## amorphous Ga0.9Zn0.1O1.45 on GaAs
ML-r²SCAN with hybrid band edges results
remark: a learned potential made the glass; this method failed a lab check
electron barrier: -0.2 eV

## a-Ta2Ru2O9/GaN insulator-semiconductor interface
ML-r²SCAN with hybrid band edges results
remark: a learned potential made the glass; this method failed a lab check
electron barrier: 0.6 eV

## a-Al0.8Ho0.2O1.5/GaN insulator-semiconductor interface
ML-r²SCAN with hybrid band edges results
remark: a learned potential made the glass; this method failed a lab check; 4f levels left out
electron barrier: 2.3 eV

## a-Ga0.8Al0.2O1.5/Si insulator-semiconductor interface
ML-r²SCAN with hybrid band edges results
remark: a learned potential made the glass; this method failed a lab check
electron barrier: -0.3 eV

## a-Dy0.8Ta0.2O1.7/GaN insulator-semiconductor interface
ML-r²SCAN with hybrid band edges results
remark: a learned potential made the glass; this method failed a lab check; 4f levels left out
electron barrier: 1.6 eV

## a-Hf0.5Mg0.5O0.91N0.39/Ge7Sn insulator-semiconductor interface
ML-r²SCAN with hybrid band edges results
remark: a learned potential made the glass; this method failed a lab check
electron barrier: 2.6 eV

## a-HfO1.45N0.36/4H-SiC insulator-semiconductor interface
ML-r²SCAN with hybrid band edges results
remark: a learned potential made the glass; this method failed a lab check
electron barrier: 0.4 eV

## a-Al0.5Si0.5O1.07N0.46/GaN insulator-semiconductor interface
ML-r²SCAN with hybrid band edges results
remark: a learned potential made the glass; this method failed a lab check
electron barrier: 2.9 eV